At the ML-DFT-r2SCAN level, the B_Tl + Tl_B antisite pair in Tl₂Sc₅B₈ (R3̄m, rhombohedral) (charge: 0) shows an E_f (close antisite pair) of 4.07 eV. At the ML-DFT-r2SCAN level, the Ga_Y + Y_Ga antisite pair in GaLu₄YO₈ (P2₁/m, monoclinic) (charge: 0) shows an E_f (close antisite pair) of 1.83 eV. At the ML-DFT-r2SCAN level, the Ge_Ru + Ru_Ge antisite pair in Ru₇Zr₄Ge₆ (Im3̄m, cubic) (charge: 0) shows an E_f (close antisite pair) of 1.94 eV. According to ML-DFT-r2SCAN, the Th_C + C_Th antisite pair in Th₂C (R3̄m, rhombohedral) (charge: 0) has an E_f (close antisite pair) of 5.81 eV.